At the ML-r2SCAN level, 30.6Ga2O3–18.5In2O3–38.7SnO2–12.1Al2O3 glass (mol%) (remark: a learned potential made the glass) shows a dielectric constant κ (static) of 13.0.

At the ML-r2SCAN level, Ge30In18Se26Te26 glass (remark: a learned potential made the glass) shows a dielectric constant κ (static) of 26.2.